Estimates, from a fitted model

For each compound: ML-estimated refractive index; ML-estimated band gap energy [eV]; ML-estimated Debye θ [K]
(NH4)2PtBr4 | 1.90 2.1 182
K0.9Na0.1FeS2O8 | 1.69 2.6 397
Ca(HSe)2 | 2.04 3.7 206
barium iron fluoride (Ba5Fe2F16) | 1.54 3.9 282
Cd0.1F2Pb0.9 | 1.79 5.4 210
barium yttrium zirconium nitride (BaYZr4N7) | 2.85 2.1 507
NaAuC2N2 | 1.75 3.4 190
Ba6CuTe4H2O20 | 1.88 2.8 321
Ca3.6Zr0.4Bi3 | 3.72 0.34 189
LuTeS3F | 2.55 1.9 200
Ca2MgP2(Tl2S5)2 | 2.39 2.7 206
Sr2Ca9Mn2C3O9 | 2.16 1.9 435
Zn0.986Te0.755Bi0.0078Sb0.2512 | 3.08 1.5 233
CeO1.97N0.03 | 2.37 3.3 451
ordered Sn0.5Si0.5F3 | 1.55 6.1 274
tantalum niobium sulfide (Ta1.5Nb0.5S5) | 3.25 0.8 248
KLaTa2O7 | 2.01 3.9 372
lithium gallium fluoride (Li5Ga3F14) | 1.42 9.1 457
CoPtPO6 | 2.26 1.9 403
Ca4SmB2.85Sb0.15O10 (Cm) | 1.74 5.7 489
lead sodium iron fluoride (PbNaFeF6) | 1.57 3.5 278
gadolinium lanthanum oxide (GdLaO3) | 2.08 5.6 384
TiSn2H16N4F16 | 1.47 5.2 323
beryllium indium aluminum oxide (BeIn0.8Al1.2O4) | 1.82 5.4 682